| compound | space group | functional | result |
|---|---|---|---|
| Sr2P2Se6 | R-3 | ML-r2SCAN+rVV10 | estimated minimum direct band gap 2.55 eV |
| C8H7BF3K | Pca21 | ML-r2SCAN+rVV10 | cV(298 K) 1.02 kJ/(kg K) |